Estimates, from a fitted model

Each compound, then its ML-estimated bulk modulus K [GPa]
EuPd₃O₄ is 191
MnTa₀.₀₄Nb₁.₉₆O₆ is 150
Si₂Al is 85
CaIrSi0.75Ge2.25 is 103
TiBr₄O₁₂ is 27.3
Cs₃Ca₃VTe₃S₄ is 24.9
Na₉Si₄ is 23.0
SiC1.017B0.0127Lu0.0022 (P63mc) is 209
Fe0.98Sc0.02SbO4 is 207
Zn₀.₈₂Hg₀.₁₈Te is 47.9
Sn₅Te₄Se is 40.7
Cr₃SiNi is 173
SeNi₄Bi₂ is 87
CoLuSi is 126
Sr₂NiCu₂(BiO₄)₂ is 74
CaTiGeS₅ is 45.9
LiSnPO4 is 37.3
GeC (P6₃mc, no. 186) is 197
Rb₄V₂O₇ is 29.4
Li₃GaH₆ (R-3, no. 148) is 23.6
Fe4Cu2PtO8 is 167
AsCCsO is 14.3
Ti₀.₉₄V₀.₀₆ is 104
PrZn₃Si₁₂Ru₅ is 161